* SnInP [Imm2]: ML-r2SCAN+rVV10 shifted to the HSE06 gap refractive index n in the crystallographic c direction at λ = 589 nm 4.40
* Te₄RuH₆ [R-3c]: ML-r2SCAN shifted to the HSE06 gap refractive index n in the crystallographic c direction at λ = 589 nm 3.39
* La2ScCrF12 [P4/nbm]: ML-r2SCAN shifted to the HSE06 gap refractive index n in the crystallographic c direction at λ = 589 nm 1.51
* ScSi₃C₃N [Pm]: ML-r2SCAN shifted to the HSE06 gap refractive index n in the crystallographic c direction at λ = 589 nm 2.72